Estimates from a network trained on simulations for possibly hypothetical materials (not first-principles results)

Calculations on Li3La2Zn3Sn4Pt (P-4m2) with ML-DFT (r2SCAN) yield a lowest bare plasma energy over all polarisations of 2.41 eV.

Calculations on Cr4In2SiGeB3 (R-3m) with ML-DFT (r2SCAN) yield a ħω_p (max) of 3.04 eV.

With ML-r2SCAN+rVV10, we obtain for C4H6MnO6 (P-1) a stiffness coefficient c66 of 15.3 GPa.

Calculations on N2GeIn (P-4n2) with ML-DFT (r2SCAN) yield an imaginary dielectric function ε_2 (interband only) at 2 eV of 1.27.

With ML-DFT (r2SCAN), we obtain for La4P2O3 (R-3m) an energy offset between the first and second valence bands of 0.006 eV.

With ML-DFT (r2SCAN), we obtain for TlCa2ReN4 (I4_122) an energy offset between the first and second valence bands of 0.265 eV.

Calculations on TiCu2Ga (P4/mmm) with ML-DFT (r2SCAN) yield a stiffness coefficient c11 of 191 GPa.

Calculations on MgZr2O2(PO4)2 (P2_1/c) with ML-r2SCAN shifted to the HSE06 gap yield a long-wavelength Δn of 0.073.

With ML-r2SCAN+SOC, we obtain for K2RbV3Bi2O12 (P-3m1) a SOC-induced conduction-band spin splitting of 0.0 meV.

Calculations on Ag2CdBi(SH)S3 (Fdd2) with ML-r2SCAN+rVV10 yield a stiffness coefficient c66 of 10.9 GPa.

Calculations on Ba5CaTe6 (C2/m) with ML-r2SCAN+rVV10 shifted to the HSE06 gap yield a direct contribution to the absorption coefficient at 589 nm of 0.0 per μm.

With ML-DFT (r2SCAN), we obtain for BaMg5Pt2 (Immm) a σ_abs/V for a small spherical nanoparticle in water at λ = 400–700 nm of 29.7 μm²/μm³.